Calculated results with some random noise added

formula & system & method & trap level E_t − E_v (−/3−) [eV] \\
\hline
ferroelectric orthorhombic HfO2 & pair made of strontium substituting for hafnium and fluorine substituting for oxygen & approximate hybrid DFT (HSE06) & 5.69 \\